# Estimates from a network trained on simulations for possibly hypothetical materials

ML-r²SCAN with HSE06 band edges run on N-terminated diamond(001) covered by HfGa3 (remark: this method failed a lab check) finished: electron injection barrier = 3.19 eV